Estimated by a model fitted to DFT

Formula; Space group; Case; Method; Remark; Thermodynamic charge transition level (0/-1) from the valence band [eV]
HfO2; Pca21; substitutional C on the O site adjacent to the Ba-on-Hf substitution; ML-predicted HSE06; shallow levels aren't counted; 3.48